These calculated values have been blurred a little, so none is exact

silicon, Bi on Si's site next to In on Si's site / approximate HSE06 / binding energy (Fermi level at mid-gap): 0.82 eV
monoclinic HfO2, Lu_Hf-Cu_i pair / approximate HSE06 / E(+2/+1) − E_VBM: 0.98 eV